- SrScPd2 (P4/mmm): ML-r²SCAN DOS(E_F) 0.56 per eV per atom
- Ag2BiCuSe4 (I-4): ML-r2SCAN+rVV10 DOS(E_F) 0.49 per eV per atom
- Dy6Zn5Ga (Cmmm): ML-r²SCAN DOS(E_F) 0.9 per eV per atom
- Zn4NiAg2Pd3 (Cmm2): ML-r²SCAN DOS(E_F) 0.29 per eV per atom
- CaNi6Sn6 (P-3m1): ML-r²SCAN DOS(E_F) 0.43 per eV per atom
- Sc2Zn2In (P4/mbm): ML-r²SCAN DOS(E_F) 0.59 per eV per atom
- TmPt2Mo (P63/mmc): ML-r²SCAN DOS(E_F) 0.71 per eV per atom
- Y3Ni8Al3 (C2/m): ML-r²SCAN DOS(E_F) 0.56 per eV per atom
- W5Ni6Ge (Immm): ML-r²SCAN DOS(E_F) 0.60 per eV per atom
- La6VIn2 (P-62m): ML-r²SCAN DOS(E_F) 1.0 per eV per atom
- Ba2Sr2Ag (P4/mmm): ML-r²SCAN DOS(E_F) 0.9 per eV per atom
- BaBi4Pt4 (I4/m): ML-r²SCAN DOS(E_F) 0.40 per eV per atom
- CaFeBi2N4 (Cmcm): ML-r²SCAN DOS(E_F) 0.21 per eV per atom
- Sc2TaIr (P4/mmm): ML-r²SCAN DOS(E_F) 0.7 per eV per atom
- KTiMnSeCl2 (I4/mmm): ML-r²SCAN DOS(E_F) 0.20 per eV per atom
- Mg15In12Pt2Rh (I4mm): ML-r²SCAN DOS(E_F) 0.33 per eV per atom
- Sc2MgPd4Ga3 (P-4m2): ML-r²SCAN DOS(E_F) 0.54 per eV per atom
- V8C3Bi2 (P2/c): ML-r²SCAN DOS(E_F) 0.63 per eV per atom
- Cu6Au2Al (C2/m): ML-r²SCAN DOS(E_F) 0.28 per eV per atom
- TiNbBe4 (Immm): ML-r²SCAN DOS(E_F) 0.43 per eV per atom
- Ga3Au (P4/nmm): ML-r²SCAN DOS(E_F) 0.31 per eV per atom
- Ba4AlGe8 (Pmm2): ML-r²SCAN DOS(E_F) 0.38 per eV per atom
- La2MgIn4Zn3 (P-4m2): ML-r²SCAN DOS(E_F) 0.30 per eV per atom
- VNiP2 (Pnma): ML-r²SCAN DOS(E_F) 0.34 per eV per atom
- Sr2N5Sn (Cmcm): ML-r²SCAN DOS(E_F) 0.24 per eV per atom
- MgPd6Pt (Fm-3m): ML-r²SCAN DOS(E_F) 1.3 per eV per atom
- SrNi4 (Cmcm): ML-r²SCAN DOS(E_F) 0.9 per eV per atom
- GaPd2Sb2 (C2/m): ML-r²SCAN DOS(E_F) 0.34 per eV per atom
- Ba6Cu2O (P21/c): ML-r²SCAN DOS(E_F) 0.8 per eV per atom
- ThCr2Si2-type YIr2Si2: ML-r²SCAN DOS(E_F) 0.34 per eV per atom
- SrV4Zn8 (I4/mmm): ML-r²SCAN DOS(E_F) 0.35 per eV per atom
- Ba2Ca4Mg9In12 (C2/m): ML-r²SCAN DOS(E_F) 0.35 per eV per atom